Output of a DFT surrogate for known or invented materials (not first-principles results).

Task: estimate the ML-DFT-r2SCAN result for BaLa2WO7 (barium lanthanum tungsten oxide) (P21/c, No. 14).
Answer: 12 component of the elastic stiffness tensor in Voigt notation 72 GPa

Q: What does ML-DFT-r2SCAN give for amorphous Co77B8Ta15 (remark: a learned potential made the glass)?
A: The mean coordination number is 12.3.

Q: What does ML-DFT-r2SCAN give for La3Pd2PtSn3 (P-62m)?
A: The interband part of Im ε(ω) at a photon energy of 1.25 eV is 30.7.

Task: estimate the ML-r2SCAN+U result for PrCu2O5 (praseodymium copper oxide) (Pbam, No. 55).
Answer: Poisson's ratio ν 0.318

Q: What does ML-DFT-r2SCAN give for Cu2AgZn3 (Fmmm)?
A: The imaginary part of the dielectric function at 633 nm is 9.4.

Task: estimate the ML-DFT-r2SCAN result for Au2GeS3 (Pmn21).
Answer: volume 23.9 A^3/atom

Task: estimate the ML-r2SCAN with spin–orbit coupling result for Mg7In2Hg28S38 (magnesium indium mercury sulfide) (P4/mmm, No. 123).
Answer: r²SCAN bandgap including SOC 0.46 eV

Q: What does ML-DFT-r2SCAN give for Ce4Si7Ge6 (Cmmm, No. 65)?
A: The spin polarization P at the Fermi energy is 23 %.